Properties predicted by machine learning for materials that may not exist (not first-principles results):

With ML-r2SCAN with HSE06 band edges, we obtain for a vacant S site in CaMoS4 (space group I41/a, No. 88) (remark: further charges may be stable) a transition level above valence band (+1/0) of 1.2 eV.